Estimated by a model fitted to DFT

Calculations on Ti on Hf's site next to interstitial H in HfO2 (Pca21) with estimated HSE yield a binding energy (positive if they attract) (Ti_Hf(0) + H_i(+1) → Ti_Hf–H_i(+1)) of 0.21 eV.